According to ML-r2SCAN+rVV10, Mg4Nb2Mo2S4O19 (Imm2, #44) has an electron effective mass m* of 5.3 m_e.
At the ML-r2SCAN meta-GGA level, HgSeF6 (P-31c, #163) shows an electron effective mass m* of 0.75 m_e.
At the ML-r2SCAN+U level, BaV2O6 (C2, #5) shows an electron effective mass m* of 5.6 m_e.
According to ML-r2SCAN+rVV10, C8H12IN3 (P-1, #2) has an electron effective mass m* of 5.8 m_e.
At the ML-r2SCAN+rVV10 level, C7H5O2Cl (Pmmm, #47) shows an electron effective mass m* of 4.2 m_e.
According to ML-r2SCAN+rVV10, C8H10ClN3O (P-1, #2) has an electron effective mass m* of 5.9 m_e.
According to ML-r2SCAN meta-GGA, SrNdFeO4 (P2_12_12_1, #19) has an electron effective mass m* of 18.4 m_e.
At the ML-r2SCAN+U level, Al3Co2Cu2B3O13 (I-43m, #217) shows an electron effective mass m* of 4.3 m_e.
At the ML-r2SCAN+rVV10 level, CsLi2AcBi2 (P-3m1, #164) shows an electron effective mass m* of 0.53 m_e.
At the ML-r2SCAN+U level, AlVInAs5O13 (P-1, #2) shows an electron effective mass m* of 20.7 m_e.
According to ML-r2SCAN meta-GGA, RbK3(SeO3)2 (P-3) has an electron effective mass m* of 1.41 m_e.
According to ML-r2SCAN meta-GGA, CsScHf7O16 (P1, #1) has an electron effective mass m* of 3.7 m_e.
At the ML-r2SCAN+rVV10 level, C8H16Ag2N8Pt (P-1, #2) shows an electron effective mass m* of 1.22 m_e.
According to ML-r2SCAN+U, TlNiP3O9 (R3) has an electron effective mass m* of 20.3 m_e.
According to ML-r2SCAN+rVV10, C8H4FNO2 (P2_1/c, #14) has an electron effective mass m* of 5.8 m_e.
According to ML-r2SCAN+rVV10, BiF3 (Ama2) has an electron effective mass m* of 1.31 m_e.